Machine-learning estimates, not calculations

Task: estimate the ML-estimated r2SCAN+rVV10 result for rhombohedral BaTiO3(11-20)/ZnSnAs2(110).
Answer: interfacial work of separation 1.04 J/m2

Q: What does ML-estimated r2SCAN+rVV10 give for TiSi2(111) (C49 structure) with a La(111) overlayer (remark: this method has passed no lab check, and failed one on pairs that react)?
A: The interfacial work of separation is 2.85 J/m2.

Task: estimate the ML-estimated r2SCAN+rVV10 result for ZrN(110) (rock salt structure) with a Ca(111) overlayer (remark: this method has passed no lab check, and failed one on pairs that react).
Answer: interfacial work of separation 2.45 J/m2

Task: estimate the ML-estimated r2SCAN+rVV10 result for ZrSiO4(101) (zircon structure) with a NiAl(110) overlayer (remark: this method failed a lab check: a work of adhesion's change between two substrates).
Answer: interfacial work of separation 1.14 J/m2

Task: estimate the ML-estimated r2SCAN+rVV10 result for Li2Te(111)/Ga2AsP(100) [zincblende (110)].
Answer: interfacial work of separation 0.47 J/m2

Task: estimate the ML-estimated r2SCAN+rVV10 result for BaZrO3(110)/TiPtGe(110).
Answer: interfacial work of separation 2.48 J/m2

Task: estimate the ML-estimated r2SCAN+rVV10 result for PtTe(0001)/HfW2(111).
Answer: interfacial work of separation 2.72 J/m2

Q: What does ML-estimated r2SCAN+rVV10 give for Cmcm La3TaO7(001) on Pm-3m Na3OCl(110)?
A: The interfacial work of separation is 1.02 J/m2.

Q: What does ML-estimated r2SCAN+rVV10 give for Sc3InN(100)/LaMg2(100)?
A: The interfacial work of separation is 1.92 J/m2.

Task: estimate the ML-estimated r2SCAN+rVV10 result for cubic TaN(100)/MgAu(111).
Answer: interfacial work of separation 1.57 J/m2

Task: estimate the ML-estimated r2SCAN+rVV10 result for Pnma NiGe(001) on Pm-3m Sr3SnO(100).
Answer: interfacial work of separation 1.83 J/m2

Task: estimate the ML-estimated r2SCAN+rVV10 result for ZnAl2O4(001) (spinel structure) with an Au(111) overlayer (remark: this method failed a lab check: a work of adhesion's change between two substrates).
Answer: interfacial work of separation 0.78 J/m2

Task: estimate the ML-estimated r2SCAN+rVV10 result for Zr(0001)/RbAgO(110) (remark: this method failed a lab check: work of separation).
Answer: interfacial work of separation 3.03 J/m2

Task: estimate the ML-estimated r2SCAN+rVV10 result for Fm-3m Pd(110) on Pnnm In4Te3(010) (remark: this method failed a lab check: work of separation).
Answer: interfacial work of separation 2.07 J/m2

Task: estimate the ML-estimated r2SCAN+rVV10 result for TlAgTe(001)/HfSiO4(110).
Answer: interfacial work of separation 0.37 J/m2

Task: estimate the ML-estimated r2SCAN+rVV10 result for ZrTe3(001)/B(11-20) (remark: this method failed a lab check: work of separation).
Answer: interfacial work of separation 1.25 J/m2

Q: What does ML-estimated r2SCAN+rVV10 give for MnPd(110)/Cu3TaS4(110) (remark: this method failed a lab check: work of separation)?
A: The interfacial work of separation is 1.29 J/m2.

Task: estimate the ML-estimated r2SCAN+rVV10 result for Ge(100)/Ca3SnO(110).
Answer: interfacial work of separation 1.38 J/m2

Task: estimate the ML-estimated r2SCAN+rVV10 result for LaPd3(111)/TaB2(0001).
Answer: interfacial work of separation 3.71 J/m2

Task: estimate the ML-estimated r2SCAN+rVV10 result for TaTe2(20-1)/BP(111)A (remark: this method failed a lab check: work of separation).
Answer: interfacial work of separation 0.57 J/m2

Q: What does ML-estimated r2SCAN+rVV10 give for Pb(001) on NbB(010) (CrB structure) (remark: this method has passed no lab check, and failed one on pairs that react)?
A: The interfacial work of separation is 2.16 J/m2.

Task: estimate the ML-estimated r2SCAN+rVV10 result for C2/m Sr2Ru3O10(10-1) on I-42d CuGaS2(101) (remark: this method failed a lab check: work of separation).
Answer: interfacial work of separation 0.89 J/m2

Q: What does ML-estimated r2SCAN+rVV10 give for Cu(100)/HfH2(112)?
A: The interfacial work of separation is 2.54 J/m2.

Task: estimate the ML-estimated r2SCAN+rVV10 result for Bi3Se4(0001)/KPrO2(10-14) (remark: this method failed a lab check: work of separation).
Answer: interfacial work of separation 0.45 J/m2